ML estimates for possibly hypothetical materials:

ML-HSE06 with spin–orbit coupling predicts that the junction between GaAs0.75P0.25 and In0.1875Al0.8125As0.5P0.5, pseudomorphic on Al0.625Ga0.375P(001) (remark: this method failed a lab check) has a band offset CBM(In0.1875Al0.8125As0.5P0.5) − CBM(GaAs0.75P0.25) of -0.50 eV.
ML-HSE06 with spin–orbit coupling gives the junction between GaAs and Hg0.6875Cd0.3125S0.8125Te0.1875, pseudomorphic on GaSb(001) (remark: this method failed a lab check) a band offset CBM(Hg0.6875Cd0.3125S0.8125Te0.1875) − CBM(GaAs) of -0.44 eV.
ML-HSE06 with spin–orbit coupling predicts that GaAs/AlAs0.125P0.875 on GaAs(110) (remark: this method failed a lab check) has a band offset CBM(AlAs0.125P0.875) − CBM(GaAs) of -0.18 eV.
ML-HSE06 with spin–orbit coupling predicts that the junction between Si0.0625Ge0.9375 and Si0.8125Ge0.15625Sn0.03125, pseudomorphic on Si0.5Ge0.5(110) (remark: this method failed a lab check) has a band offset CBM(Si0.8125Ge0.15625Sn0.03125) − CBM(Si0.0625Ge0.9375) of -0.28 eV.
ML-HSE06 with spin–orbit coupling predicts that the junction between Hg0.375Zn0.625S0.125Te0.875 and Cd0.6875Mg0.3125Se0.8125Te0.1875, pseudomorphic on GaSb(001) (remark: this method failed a lab check) has a band offset CBM(Cd0.6875Mg0.3125Se0.8125Te0.1875) − CBM(Hg0.375Zn0.625S0.125Te0.875) of -0.01 eV.
ML-HSE06 with spin–orbit coupling predicts that the junction between Si and In0.4375Al0.5625As0.375P0.625, pseudomorphic on Ge(110) (remark: this method failed a lab check) has a band offset CBM(In0.4375Al0.5625As0.375P0.625) − CBM(Si) of 0.45 eV.
ML-HSE06 with spin–orbit coupling predicts that the junction between CdSe and Zn0.75Mg0.25S0.125Te0.875, pseudomorphic on CdTe(001) (remark: this method failed a lab check) has a band offset CBM(Zn0.75Mg0.25S0.125Te0.875) − CBM(CdSe) of 0.99 eV.
ML-HSE06 with spin–orbit coupling gives InAs0.4375P0.5625/MgSe on InP(110) (remark: this method failed a lab check) a band offset CBM(MgSe) − CBM(InAs0.4375P0.5625) of 0.91 eV.